Estimates, from a fitted model

The ML-estimated atomic volume Ω associated with Na7Ga3H16 is 12.54 Å³.
The ML-estimated Debye temperature Θ_D associated with SnGeO3 is 310 K.
The ML-estimated lattice component of the thermal conductivity associated with Ag5GdS3Se is 0.169 W/(m K).
The ML-estimated formation enthalpy associated with BiO3Rb is -1.4 eV/at..
The ML-estimated modulus of elasticity associated with Mn3.8Ge0.2O0.95 is 259 gigapascals.
The ML-estimated fusion temperature associated with Mn3.61Ge0.39 is 1500 kelvin.
The ML-estimated energy gap associated with BaNa2O4Sn is 4.36 eV.
The ML-estimated atomic volume Ω associated with As3Si is 21.0 Å³.
The ML-estimated energy gap associated with LaNaO2 is 5.41 eV.
The ML-estimated shear modulus associated with Eu3Co2Ge15 is 37 GPa.
The ML-estimated relative permittivity associated with CuGe2O7Sr2 is 9.4.
The ML-estimated Vickers hardness H_V associated with CPZr is 17 GPa.
The ML-estimated energy gap associated with AgN2O8V is 1.84 eV.
The ML-estimated Debye temperature Θ_D associated with BaPd13 is 280 K.
The ML-estimated bulk modulus K associated with Al2SiMo3 (P4132) is 210 GPa.
The ML-estimated energy gap associated with Tl2CuCl2.8Br1.2 is 2.15 eV.